{"formula": "V8C2N3", "sg": "C2/m, no. 12", "xc": "ML-DFT-PBEsol", "estimated VBM–CBM gap [eV]": 0.00}
{"formula": "ScHf3N5", "sg": "Cmcm", "xc": "ML-DFT-r2SCAN", "estimated VBM–CBM gap [eV]": 0.34}
{"formula": "BaSrYTaO6", "sg": "P21, no. 4", "xc": "ML-r2SCAN+D4", "estimated VBM–CBM gap [eV]": 4.31}
{"formula": "vanadium hafnium carbide V6Hf21C26", "sg": "I4mm, no. 107", "xc": "ML-DFT-r2SCAN", "estimated VBM–CBM gap [eV]": 0.00}
{"formula": "Sr6Al2Cr2InPd2", "sg": "P3m1", "xc": "ML-DFT-r2SCAN", "estimated VBM–CBM gap [eV]": 0.00}
{"formula": "BaCuAsS3", "sg": "Pbam, no. 55", "xc": "ML-DFT-r2SCAN", "estimated VBM–CBM gap [eV]": 1.44}
{"formula": "FrTlB2Cl8", "sg": "R-3", "xc": "ML-r2SCAN+rVV10", "estimated VBM–CBM gap [eV]": 5.64}
{"formula": "Er3WN3", "sg": "P4/nmm", "xc": "ML-DFT-r2SCAN", "remark": "4f levels left out", "estimated VBM–CBM gap [eV]": 0.00}